# Values estimated by a neural network for materials that may not exist (not first-principles results)

Formula, Space group, Method, Remark, Highest zone-center phonon [cm⁻¹]
tetragonal TiAl₂ZnN₄, "P4₂/mnm, No. 136", ML-r2SCAN, without LO-TO splitting, 832